Machine-learning estimates, not calculations

Q: What does ML-predicted r²SCAN+rVV10 give for TeO3(11-20) (R-3c) with a SrAg5(10-10) (P6/mmm) overlayer (remark: this method failed a lab check: work of separation)?
A: The work of separation W_sep is 3.97 J/m^2.

Task: estimate the ML-predicted r²SCAN+rVV10 result for LaLuO3(111) (Pnma) with a ZnO(10-10) (P6_3mc) overlayer.
Answer: work of separation W_sep 1.28 J/m^2

Task: estimate the ML-predicted r²SCAN+rVV10 result for Nb5B6(010) (Cmmm) with a Ta2N(10-10) (P-31m) overlayer.
Answer: work of separation W_sep 4.34 J/m^2

Task: estimate the ML-predicted r²SCAN+rVV10 result for P4132 Mo3Al2C(100) on Fm-3m GeTe(100) (remark: this method failed a lab check: work of separation).
Answer: work of separation W_sep 2.13 J/m^2

Task: estimate the ML-predicted r²SCAN+rVV10 result for Nd2O2Se(0001) (P-3m1) with a Mg2Sn(111) (Fm-3m) overlayer.
Answer: work of separation W_sep 0.93 J/m^2

Q: What does ML-predicted r²SCAN+rVV10 give for Ag2GeS3(100) (Cmc2_1) with a Ta2Se(001) (P4/nmm) overlayer (remark: this method failed a lab check: work of separation)?
A: The work of separation W_sep is 0.44 J/m^2.

Q: What does ML-predicted r²SCAN+rVV10 give for LiI(110) (Fm-3m) with a NaBr(100) (Fm-3m) overlayer?
A: The work of separation W_sep is 0.24 J/m^2.

Q: What does ML-predicted r²SCAN+rVV10 give for PrAlO3(11-20) (R-3c) with an InTe(110) (Fm-3m) overlayer (remark: this method failed a lab check: work of separation)?
A: The work of separation W_sep is 0.82 J/m^2.

Task: estimate the ML-predicted r²SCAN+rVV10 result for ErMg(100) (Pm-3m) with a Ti6O(10-10) (P-31c) overlayer.
Answer: work of separation W_sep 2.78 J/m^2

Task: estimate the ML-predicted r²SCAN+rVV10 result for NbO(100) (Pm-3m) with a Nb(110) (Im-3m) overlayer.
Answer: work of separation W_sep 4.01 J/m^2

Q: What does ML-predicted r²SCAN+rVV10 give for P63mc MoN(10-10) on P-43m Cu3TaSe4(100) (remark: this method failed a lab check: work of separation)?
A: The work of separation W_sep is 1.03 J/m^2.

Task: estimate the ML-predicted r²SCAN+rVV10 result for Ti6O(10-10) (P-31c) with a LaZn(111) (Pm-3m) overlayer.
Answer: work of separation W_sep 3.1 J/m^2

Task: estimate the ML-predicted r²SCAN+rVV10 result for P63/mmc MnBi(10-10) on Pm-3m PdCu3(110).
Answer: work of separation W_sep 2 J/m^2

Task: estimate the ML-predicted r²SCAN+rVV10 result for SrNb2O6(011) (P2_1/c) with a LaMg(100) (Pm-3m) overlayer (remark: this method failed a lab check: work of separation).
Answer: work of separation W_sep 1.42 J/m^2

Task: estimate the ML-predicted r²SCAN+rVV10 result for Sr2ZnN2(001) (I4/mmm) with a NbP(001) (I4_1md) overlayer (remark: this method failed a lab check: work of separation).
Answer: work of separation W_sep 2.06 J/m^2

Q: What does ML-predicted r²SCAN+rVV10 give for Im-3m Na(110) on I4/mmm NbGa3(001)?
A: The work of separation W_sep is 1.2 J/m^2.

Task: estimate the ML-predicted r²SCAN+rVV10 result for I-42m NiSi3P4(102) on R-3c AlF3(01-12).
Answer: work of separation W_sep 0.54 J/m^2

Q: What does ML-predicted r²SCAN+rVV10 give for Ti3Ge(110) (I-4) with a HoTl(110) (Pm-3m) overlayer?
A: The work of separation W_sep is 2.42 J/m^2.

Task: estimate the ML-predicted r²SCAN+rVV10 result for ZrCoBi(110) (F-43m) with an Os(10-10) (P6_3/mmc) overlayer (remark: this method failed a lab check: work of separation).
Answer: work of separation W_sep 3.87 J/m^2

Q: What does ML-predicted r²SCAN+rVV10 give for TaB2(10-12) (P6/mmm) with a C(0001) (P6_3/mmc) overlayer?
A: The work of separation W_sep is 1.02 J/m^2.

Q: What does ML-predicted r²SCAN+rVV10 give for Pt3Sn(111) on Ta-ended TaN(0001) (tungsten carbide structure) (remark: this method has passed no lab check, and failed one on pairs that react)?
A: The work of separation W_sep is 5.47 J/m^2.

Q: What does ML-predicted r²SCAN+rVV10 give for Cu3Au(111) (Pm-3m) with a Cu3Al(100) (Pmmn) overlayer?
A: The work of separation W_sep is 3.37 J/m^2.

Task: estimate the ML-predicted r²SCAN+rVV10 result for R-3c Zr3O(11-23) on Pm-3m LaMg(110).
Answer: work of separation W_sep 2.25 J/m^2

Q: What does ML-predicted r²SCAN+rVV10 give for K3OI(100) (Pm-3m) with a PtSi(100) (Pnma) overlayer (remark: this method failed a lab check: work of separation)?
A: The work of separation W_sep is 2.17 J/m^2.

Task: estimate the ML-predicted r²SCAN+rVV10 result for BaNiO3(11-20) (P6_3/mmc) with a SiC2N4(100) (Pn-3m) overlayer.
Answer: work of separation W_sep 0.68 J/m^2

Task: estimate the ML-predicted r²SCAN+rVV10 result for F-43m TiPtSn(100) on I4/mmm Sr2ZnN2(001).
Answer: work of separation W_sep 1.24 J/m^2

Q: What does ML-predicted r²SCAN+rVV10 give for HoS(100) (Fm-3m) with a ZrW2(111) (Fd-3m) overlayer?
A: The work of separation W_sep is 2.46 J/m^2.

Q: What does ML-predicted r²SCAN+rVV10 give for ZnGa2O4(100) (Fd-3m) with a CsBr(100) (Pm-3m) overlayer?
A: The work of separation W_sep is 0.93 J/m^2.

Q: What does ML-predicted r²SCAN+rVV10 give for K2Te(110) (Fm-3m) with a RbO(001) (Immm) overlayer?
A: The work of separation W_sep is 0.23 J/m^2.

Task: estimate the ML-predicted r²SCAN+rVV10 result for ScPtSb(100) (F-43m) with a GdInO3(10-10) (P6_3cm) overlayer.
Answer: work of separation W_sep 1.86 J/m^2

Task: estimate the ML-predicted r²SCAN+rVV10 result for NbRu(110) (P4/mmm) with a TaN(10-10) (P-62m) overlayer.
Answer: work of separation W_sep 4.6 J/m^2

Task: estimate the ML-predicted r²SCAN+rVV10 result for Zr(10-11) (P6_3/mmc) with a FeNi(001) (P4/mmm) overlayer.
Answer: work of separation W_sep 3.77 J/m^2